Formula  Theory  Remark  n-type SBH [eV]
film of NbPtSi on silicon (001), with In segregation  ML-r2SCAN with HSE06 band edges  this method failed a lab check  0.60
NbTe2 on 4H-SiC(000-1)  ML-r2SCAN with HSE06 band edges  this method failed a lab check  1.60
Hf4CuSi4 on AlGaAs2(110)  ML-r2SCAN with HSE06 band edges  this method failed a lab check  0.75
film of Sr5Ge3 on aluminum nitride (10-10)  ML-r2SCAN with HSE06 band edges  this method failed a lab check  2.56